A fitted model's guesses for real and hypothetical materials (not simulated directly)

[ML-r2SCAN meta-GGA] HfRh2 [P6/mmm, #191]: elastic modulus = 185 GPa
[ML-r2SCAN meta-GGA] Zn8Cd5Hg2Se12S3 [P21/m, #11]: elastic modulus = 55 GPa
[ML-r2SCAN meta-GGA] Pt7Pb [Fm-3m]: elastic modulus = 111 GPa
[ML-r2SCAN meta-GGA] GdTeCl [Pmmn, #59]: elastic modulus = 33 GPa
[ML-r2SCAN+rVV10] Al5Sb4P [P3, #143]: elastic modulus = 85 GPa
[ML-r2SCAN meta-GGA] Sc3AlN [Pm-3m]: elastic modulus = 224 GPa
[ML-r2SCAN meta-GGA] TiZnSiIr6 [P4/mmm]: elastic modulus = 388 GPa
[ML-r2SCAN meta-GGA] MgB2C2 [Ibam, #72]: elastic modulus = 260 GPa
[ML-r2SCAN meta-GGA] CaZn(CS3)2 [R-3, #148]: elastic modulus = 41 GPa
[ML-r2SCAN meta-GGA] NiPd6Zn5 [Cmmm, #65]: elastic modulus = 151 GPa
[ML-r2SCAN+rVV10] Pt2Si [P-62m]: elastic modulus = 121 GPa
[ML-r2SCAN meta-GGA] DyCuIn [P-62m]: elastic modulus = 113 GPa
[ML-r2SCAN meta-GGA] DyMn4B [P6/mmm, #191]: elastic modulus = 177 GPa
[ML-r2SCAN meta-GGA] Mg2Ga4SnNb [R-3m, #166]: elastic modulus = 84 GPa
[ML-r2SCAN+rVV10] Ga2Al4As6H [P1]: elastic modulus = 88 GPa
[ML-r2SCAN meta-GGA] Ca2MnPd7As3 [I-4m2, #119]: elastic modulus = 98 GPa